MgEr on ZnS(001) / ML-r2SCAN / energy per unit interface area: -2.4 J m-2